Properties predicted by machine learning for real and hypothetical materials (not simulated directly).

According to ML-r2SCAN, the (010) facet of orthorhombic Mg1 Ni2 O3 in Imm2 has a filled surface states above valence top of 0.249 eV.
At the ML-r2SCAN level, Y6Sc2Zn in P42/mnm shows an elastic constant (C12) of 31 GPa.
According to ML-r2SCAN, tetragonal Fe4 Ni2 Pt1 in I4/mmm has a volume of 12.3 Å³ per atom.
At the ML-r2SCAN+rVV10 level, tetragonal Ag2 K1 Te2 in I4/mmm shows a cohesive energy with spin-orbit coupling of 2.79 eV/atom.
At the ML-r2SCAN level, hexagonal Ge1 Ni3 Pt2 in P6_3/mmc shows an interband ε2 (1.25 eV) of 38.5.
At the ML-r2SCAN level, monoclinic Co1 Pd1 Y3 in P2_1/m shows a unscreened plasma energy of free electrons of 2.05 eV.
At the ML-r2SCAN level, tetragonal Co1 Sn1 Ti2 in P4/mmm shows a daylight through a 10 nm film of 21.5 %.
According to ML-r2SCAN+rVV10, tetragonal Ag2 Cd1 Si1 Te4 in I-42m has a vibrational free energy (50 K) of 20.9 meV/atom.